{"formula": "Ta-Co-Ni-Ru compound TaCoNiRu", "sg": "#47", "xc": "ML-GGA-PBEsol", "compression modulus [GPa]": 275}
{"formula": "Fr3Tb2Br9", "sg": "R-3c", "case": "(11-23) surface", "xc": "ML-r2SCAN+rVV10", "surface formation energy [J/m2]": 0.21}
{"formula": "vanadium arsenide V₇As₄", "sg": "#12", "xc": "ML-r²SCAN", "modulus of rigidity (G) [GPa]": 84}
{"formula": "YAu4Pd", "sg": "F-43m", "case": "Au and Pd on each other's sites, charge: 0", "xc": "ML-r²SCAN", "energy required to interchange two atoms on nearby lattice sites [eV]": 0.20}
{"formula": "Pt-Pb-Bi compound PtPb₃Bi", "sg": "#136", "case": "(1 1 0) surface plane", "xc": "ML-RPBE", "DFT (RPBE) adsorption energy for H* [eV]": 0.08}
{"formula": "amorphous gallium-arsenic-antimony-tellurium (9 at.% Ga, 12 at.% As, 31 at.% Sb and 48 at.% Te)", "xc": "ML-HSE", "remark": "a learned potential made the glass", "predicted E_gap (excl. tail states) [eV]": 1.31}
{"formula": "Na2KYH6", "sg": "P21", "xc": "ML-r²SCAN", "compression modulus [GPa]": 23.5}
{"formula": "a-Ge₃₀.₄Li₅.₈O₆₃.₈", "xc": "ML-r2SCAN+rVV10", "remark": "a learned potential made the glass", "density [g cm⁻³]": 3.84}
{"formula": "cesium gold bismuth phosphide Cs₄Au₂BiP", "sg": "#12", "case": "(1 0 0) surface plane", "xc": "ML-r²SCAN", "surface formation energy [J/m2]": 0.18}
{"formula": "yttrium scandium sulfide Y₃Sc₄S₈", "sg": "#12", "xc": "ML-r2SCAN+rVV10", "average linear thermal expansion coefficient at 300 K [10⁻⁶/K]": 10.8}
{"formula": "BaSrZnO3", "sg": "Pnma", "xc": "ML-r2SCAN+rVV10", "remark": "without LO-TO splitting", "top zone-centre optical mode [cm-1]": 579}
{"formula": "a-Hf₃₀.₇Al₂Ba₁.₄O₆₅.₉", "xc": "ML-r2SCAN with HSE06's shift", "remark": "a learned potential made the glass; this method failed a lab check", "predicted optical band gap Eg from the Tauc plot [eV]": 5.52}
{"formula": "Ba-Cd-In compound Ba₃Cd₃In", "sg": "#123", "xc": "ML-r²SCAN", "compression modulus [GPa]": 24.3}
{"formula": "SnCuGa2", "sg": "P4/mmm", "case": "(211) surface", "xc": "ML-r²SCAN", "surface formation energy [J/m2]": 0.43}
{"formula": "InGaAs₂(100) [zincblende (110)] on top of CuGaS₂(110)", "xc": "ML-r2SCAN+rVV10", "remark": "this method failed a lab check", "work of interfacial separation [J/m2]": 0.71}
{"formula": "bismuth europium tantalum oxide BiEuTa₂O₈", "sg": "#13", "case": "(1 0 1̄) surface plane", "xc": "ML-r2SCAN+rVV10", "surface formation energy [J/m2]": 0.96}
{"formula": "Y₀.₇Mg₀.₃O₁.₃₅/single-layer WSe₂ interface", "xc": "ML-r2SCAN with hybrid band edges", "remark": "a learned potential made the glass; this method failed a lab check", "conduction band offset (CBO, barrier for electrons) [eV]": 2.69}
{"formula": "Li₂SrSiTe₄", "sg": "#62", "xc": "ML-r2SCAN+rVV10", "hole effective mass mp* [mₑ]": 0.66}
{"formula": "P63mc AlN(10-10) on Pnma BaI2(001)", "xc": "ML-r2SCAN+rVV10 with HSE06 band edges", "VBM of the film relative to the substrate [eV]": -0.29}
{"formula": "Al₀.₂₅In₀.₇₅As/Cd₀.₀₆₂₅Mg₀.₉₃₇₅S₀.₅Te₀.₅ interface, coherently strained to (001)-oriented In₀.₈₇₅Al₀.₁₂₅As", "xc": "ML-HSE06 with spin–orbit coupling", "remark": "this method failed a lab check", "CBM of the second layer relative to the first layer [eV]": 1.15}
{"formula": "amorphous antimony-tellurium-selenium (12 at.% Sb, 55 at.% Te and 33 at.% Se)", "xc": "an ML model of a learned potential", "density [g cm⁻³]": 5.49}
{"formula": "scandium nickel palladium carbide Sc₂NiPdC", "sg": "#123", "xc": "ML-r2SCAN, quasi-harmonic to first order", "r2SCAN-calculated average linear thermal expansivity at T = 300 K [10⁻⁶/K]": 8.8}
{"formula": "SrLa2Au2", "sg": "P4/mbm", "case": "neutral La vacancy, La-rich", "xc": "ML-r²SCAN", "energy of formation [eV]": 1.74}
{"formula": "zinc manganese titanium oxide ZnMnTi₂O₆", "sg": "#146", "xc": "ML-HSE", "modulus of rigidity (G) [GPa]": 65}
{"formula": "In₂GeS", "sg": "#122", "xc": "ML-r²SCAN", "r2SCAN high-frequency relative permittivity": 12.2}
{"formula": "barium lanthanum titanium oxide BaLa₃Ti₄O₁₂", "sg": "#1", "case": "(0 0 1) surface plane", "xc": "ML-r²SCAN", "valence band maximum below the vacuum level [eV]": 2.46}
{"formula": "Ba₁₄Al₂₆Fe₈Sb₃Ir", "sg": "#160", "xc": "ML-r²SCAN", "compression modulus [GPa]": 46.2}
{"formula": "Sr-Pd-Au-Sn compound SrPdAuSn₂", "sg": "#11", "case": "(2 0 1̄) surface plane", "xc": "ML-r²SCAN", "work function φ [eV]": 3.47}
{"formula": "C₁₉H₁₄O₂S₃", "sg": "#2", "case": "(0 1 0) surface plane", "xc": "ML-r2SCAN+rVV10", "valence band maximum below the vacuum level [eV]": 4.72}
{"formula": "Y-Rh-Sn compound Y₃Rh₂Sn₃", "sg": "#67", "xc": "ML-r²SCAN", "compression modulus [GPa]": 90}
{"formula": "MgHgS2", "sg": "P3m1", "xc": "ML-r2SCAN and r2SCAN+rVV10", "static relative permittivity": 11.2}
{"formula": "Sc5Sn3 on SiGe(110)", "xc": "ML-r²SCAN", "interface energy E_int [J/m2]": -0.14}